Surrogate-model predictions

compound & space group & system & theory & remark & result \\
\hline
3C-silicon carbide & - & vacancy-mediated I diffusion on the Si sublattice, 1+ charge state & ML-hybrid DFT (HSE06) & - & migration barrier 5.68 eV \\
IGZO (InGaZnO4) & #10 & Sc at the In position next to Nb at the In position, alloy with ordered site occupancy & ML-hybrid DFT (HSE06) & - & Eb for (Nb_In-Sc_In)^{2+} formed from Nb_In^{2+} + Sc_In^{0} (positive = bound) 0.17 eV \\
monoclinic hafnia & #14 & Y at the Hf position next to Te at the O position & surrogate hybrid DFT (HSE06) & shallow levels aren't counted & trap level Et − Ev (7+/5+) 0.6 eV \\
C54 titanium disilicide & - & vacancy-mediated B diffusion on the Ti sublattice & estimated DFT (r2SCAN) & - & migration barrier 3.32 eV \\
diamond cubic Si & Fd-3m & Au on Si's site next to O on Si's site & ML-predicted hybrid DFT (HSE06) & - & Eb for neutral pair from neutral constituents (positive = bound) 2.1 eV \\
bixbyite indium(III) oxide & - & P at the O position next to N at the O position & ML-estimated hybrid DFT (HSE06) & - & Eb for (N_O-P_O)^{5+} formed from N_O^{2+} + P_O^{3+} (positive = bound) 1.62 eV \\
β-gallium(III) oxide & - & vacancy-mediated Br diffusion on the O sublattice, 1+ charge state & ML-predicted hybrid DFT (HSE06) & - & migration barrier 3.89 eV \\
sinoite (disilicon dinitride oxide) & - & Re at the Si position next to In at the Si position & estimated hybrid DFT (HSE06) & - & Eb for (In_Si-Re_Si)^{2+} formed from In_Si^{0} + Re_Si^{2+} (positive = bound) 1.44 eV \\
α-aluminum oxide & #167 & La at the Al position next to Be at the Al position & ML-hybrid DFT (HSE06) & shallow levels aren't counted & acceptor ionization energy (0/1-) 1.74 eV \\
cubic boron arsenide & - & W at the B position next to Be at the B position & surrogate hybrid DFT (HSE06) & - & Eb for neutral pair from neutral constituents (positive = bound) 1.89 eV \\
ordered Hf0.5Zr0.5O2 & #7 & Se at the O position next to Sc at the Hf position, alloy with ordered site occupancy & surrogate hybrid DFT (HSE06) & - & Eb for (Sc_Hf-Se_O)^{3-} formed from Sc_Hf^{1-} + Se_O^{2-} (positive = bound) 0.09 eV \\
zincblende gallium arsenide & - & vacancy-mediated Cd diffusion on the Ga sublattice, 4- charge state & surrogate hybrid DFT (HSE06) & - & migration barrier 2.05 eV \\
rhombohedral LAO & - & Y at the Al position next to Si at the Al position & ML-predicted hybrid DFT (HSE06) & shallow levels aren't counted & trap level Et − Ev (2+/1+) 0.19 eV \\
Y2O3 & Ia-3 & S migration by the interstitial mechanism, bixbyite, charge +2 & ML-predicted DFT (r2SCAN) & - & migration barrier 1.77 eV \\
monoclinic zirconium dioxide & - & Cr interstitial next to Ca at the Zr position & estimated hybrid DFT (HSE06) & shallow levels aren't counted & acceptor ionization energy (0/1-) 3.22 eV \\
anatase (titanium dioxide) & - & Mg at the Ti position next to Lu at the Ti position & estimated hybrid DFT (HSE06) & - & Eb for (Lu_Ti-Mg_Ti)^{1+} formed from Lu_Ti^{0} + Mg_Ti^{1+} (positive = bound) 0.6 eV \\
rutile germania & #136 & Te at the O position next to Fe at the Ge position & ML-estimated hybrid DFT (HSE06) & - & Eb for neutral pair from neutral constituents (positive = bound) 1.22 eV \\
wurtzite aluminum nitride & - & diffusion of interstitial Mo, 4+ charge state & ML-predicted DFT (r2SCAN) & - & migration barrier 2.17 eV \\
ZrSiO4 & I41/amd & Sb on Si's site next to Y on Si's site & ML-hybrid DFT (HSE06) & shallow levels aren't counted & donor ionization energy (1+/0) 5.65 eV \\
wurtzite GaN & P63mc & La on Ga's site next to Si on Ga's site & ML-predicted hybrid DFT (HSE06) & - & Eb for Fermi level at the conduction band minimum (positive = bound) 0.21 eV \\
hexagonal lanthana & - & In at the La position next to Ge at the La position & ML-hybrid DFT (HSE06) & - & Eb for (Ge_La-In_La)^{2+} formed from Ge_La^{1+} + In_La^{1+} (positive = bound) 0.34 eV \\
wurtzite beryllium oxide & - & vacancy-mediated C diffusion on the O sublattice, neutral charge state & estimated hybrid DFT (HSE06) & - & migration barrier 3.07 eV \\
zircon-type hafnium silicate & - & Sr at the Hf position next to Mn at the Si position & estimated hybrid DFT (HSE06) & shallow levels aren't counted & trap depth Ec − Et (0/1-) 5.95 eV \\
ZnO & P63mc & Se migration by the interstitial mechanism, wurtzite, charge +4 & ML-DFT (r2SCAN) & - & migration barrier 1.44 eV \\